Surrogate-model predictions

estimated r2SCAN+rVV10 run on TiRe(100) on top of PtAl(100) finished: work of separation = 4.06 J/m²
estimated r2SCAN+rVV10 run on Re(0001) on top of KBr(110) (remark: this method failed a lab check: a work of adhesion's change between two substrates) finished: work of separation = 0.48 J/m²
estimated r2SCAN+rVV10 run on P21/m Pt6Si5(001) on Fm-3m Cu(100) finished: work of separation = 3.25 J/m²
estimated r2SCAN+rVV10 run on Fm-3m NiSi2(110) on Pnma MoO3(100) (remark: this method failed a lab check: work of separation) finished: work of separation = 1.48 J/m²
estimated r2SCAN+rVV10 run on FeP2(101) on top of BaCu2O2(001) finished: work of separation = 1.69 J/m²
estimated r2SCAN+rVV10 run on IrO2(100) on top of BaCeO3(001) (remark: this method failed a lab check: work of separation) finished: work of separation = 2.06 J/m²
estimated r2SCAN+rVV10 run on Au(100) on top of AlInP2(001) [zincblende (100)] (remark: this method failed a lab check: work of separation) finished: work of separation = 1.5 J/m²
estimated r2SCAN+rVV10 run on Rh(110) on top of Sr3As4(010) (remark: this method failed a lab check: work of separation) finished: work of separation = 2.68 J/m²
estimated r2SCAN+rVV10 run on FePt(100) on top of As2S3(010) (remark: this method failed a lab check: work of separation) finished: work of separation = 2.3 J/m²
estimated r2SCAN+rVV10 run on TaMoN(001) on top of TlF3(010) (remark: this method failed a lab check: work of separation) finished: work of separation = 4.11 J/m²
estimated r2SCAN+rVV10 run on AcH2(111) on top of hexagonal La(0001) finished: work of separation = 1.45 J/m²
estimated r2SCAN+rVV10 run on La(111) on top of Nb2C(01−12) (remark: this method has passed no lab check, and failed one on pairs that react) finished: work of separation = 2.75 J/m²